Estimates from a network trained on simulations for possibly hypothetical materials.

With ML-r2SCAN, we obtain for Sn₂SeS₃ (R3m) (calculated at 300 K) a monoisotopic lattice thermal conductivity of 7.3 W/m·K.
With ML-r2SCAN, we obtain for Fe₂CdCa₂GeS₈ (P3̄m1) (temperature: 300) an isotopically pure average lattice thermal conductivity at room temperature (r2SCAN, BTE) of 2.10 W/m·K.
With ML-r2SCAN+U, we obtain for SrNi3Ti4O12 (Im-3) (at 300 K) a monoisotopic lattice thermal conductivity of 5.4 W/m·K.
With ML-r2SCAN, we obtain for TiHfSm₂Ca₂GeO₁₁ (P2₁/c) (calculated at 300 K) a monoisotopic lattice thermal conductivity of 2.93 W/m·K.